Estimates, from a fitted model

Columns: ML-estimated band gap [eV]; ML-estimated characteristic Debye temperature [K]
Ba3La2.3Bi0.7Cu6O14: 1.41 370
orthorhombic Ge₂SeO (Pnma, No. 62): 1.61 230
CaLaAlS₄ (calcium lanthanum aluminum sulfide): 3.49 310
tetragonal NdLa₂BrO₄ (P4/mmm, No. 123): 4.20 300
cubic Eu₀.₂Sr₀.₈Te (europium strontium telluride) (Fm3̄m, No. 225): 2.52 190
Sr2Ni0.4Mn0.6TeO6: 3.12 400
Ba₃Na₀.₉₅Li₀.₀₅TaO₆: 4.14 310
Cd₂MnGe₂S₆O: 2.95 250
Pr₂Zn₂GeAs₂O₁₂: 4.24 400
RbHgI3: 2.55 100
IOSb: 2.27 160
Li₂Si₃NiS₈: 2.39 320
Ga₅Cu₀.₉₆Ag₀.₀₄S₈ (gallium copper silver sulfide): 2.54 320
In₁.₈₄Cu₀.₁₆Se₂.₈₅ (indium copper selenide): 1.30 190
Sm₀.₉Eu₀.₁BSb₂O₈: 3.53 410
K₂PdI₆ (potassium palladium iodide): 1.11 110
SrMg₂GaN₃ (strontium magnesium gallium nitride): 2.66 500
Tl3B3O10: 2.73 340
LiGd6AlO11: 5.79 400
BaNa2Sn0.99Ge0.01S4: 3.21 230
LaCsO₂ (lanthanum cesium oxide): 4.48 270
Li₂SrSiS₄: 4.34 350
monoclinic ClSiS (P2₁/c, No. 14): 3.95 200
Li₀.₀₁MnTe₀.₉₉ (lithium manganese telluride): 1.54 190